Surrogate-model predictions

Within ML-predicted DFT-r2SCAN, interstitial vanadium diffusion in α-quartz germania (P3_121) (triply positive) is found to have a migration barrier of 0.59 eV.
The W_Zr substitutional defect immediately neighbouring a single Cu interstitial in monoclinic ZrO2 was studied in surrogate HSE06, where its defect-pair binding energy for W_Zr(+2) + Cu_i(+2) → W_Zr–Cu_i(+4) equals -0.53 eV.
The first-neighbour pair formed by the Mg-on-Hf substitution and the H interstitial in HfZrO4 (Pc) (an ordered alloy) was studied in ML-HSE06, where its charge-neutral pair binding energy equals 4.82 eV.
Be substituting B and migrating via a B vacancy carrying total charge +2 in BAs (F-43m) (zinc-blende) was studied in ML-estimated r2SCAN, where its migration barrier equals 3.07 eV.